Every entry in this file is a machine-learned estimate of what the listed functional would return, not a calculated or measured result. Some random noise has been added.

The ML-HSE06 prediction for the pairwise binding energy of interstitial H adjacent to an extra S atom between lattice sites in zinc-blende BAs (remark: all defects neutral) is 2.9 eV.
Q: What is the ML-HSE06 neutral-state binding energy for the Cl-on-P substitution next to a single Li atom replacing In in InP (F-43m)? A: 2.87 eV.
For the pair dissociation energy (energy needed to split the neutral pair into isolated neutral defects) for Ru at a site normally held by Y as a nearest neighbour of an interstitial vanadium atom in bixbyite Y2O3, the ML-HSE06 value is 4.04 eV.
The predicted complex binding energy (sum of the two neutral formation energies minus that of the neutral pair) for the nearest-neighbour pair of Au at a site normally held by Ti and one Ba atom in place of a host Ti atom in anatase TiO2, using ML-HSE06, is about 0.1 eV.
Turning to a complex of Sc at an interstitial site and the S_i defect at nearest-neighbour separation in In2O3 (Ia-3), the ML-HSE06 neutral binding energy (referenced to the two isolated neutral defects, positive if pairing is favoured) amounts to about 2.8 eV.
Evaluating the complex binding energy (sum of the two neutral formation energies minus that of the neutral pair) for tetragonal SrTiO3 in which a vacant O site has captured one H atom in an interstitial position with ML-HSE06 gives 2.5 eV.
The ML-HSE06 value of the pair binding energy for a pair of adjacent defects in litharge-type SnO comprising Sr substituting for Sn and a single Sn vacancy (remark: all defects neutral) is 0.5 eV.
The pair dissociation energy (energy needed to split the neutral pair into isolated neutral defects) that ML-HSE06 assigns to a vacant As site with interstitial Cu as its nearest neighbour in zinc-blende AlAs is 1.8 eV.
The predicted defect-defect binding energy for the Pt_i defect as a nearest neighbour of a single C atom replacing Al in θ-Al2O3 (remark: all defects neutral), using ML-HSE06, is 2.9 eV.
The ML-HSE06 pair binding energy (energy of the isolated neutral defects minus that of the neutral pair) for the Co_i defect and one Li atom in an interstitial position side by side in BN (F-43m) is 2.0 eV.
[ML-HSE06] The pairing energy (isolated neutral defects minus neutral pair, positive if bound) for Si2N2O with an interstitial Mn atom sitting right next to one Hf atom in place of a host Si atom is 0.60 eV.
The pair stabilization energy (energy saved by combining two neutral defects into a neutral complex) for As at a site normally held by O next to interstitial W in litharge-type SnO, according to ML-HSE06, is 0.5 eV.
The complex binding energy (sum of the two neutral formation energies minus that of the neutral pair) obtained with ML-HSE06 for Al2O3 (C2/m) containing an interstitial N atom and substitutional Y on the Al site as nearest neighbours is 0.4 eV.
When ZnO (P63mc) containing a single Ag atom replacing Zn and one Mg atom in place of a host Zn atom as nearest neighbours (remark: all defects neutral) is treated with ML-HSE06, the defect-defect binding energy is about 0.4 eV.
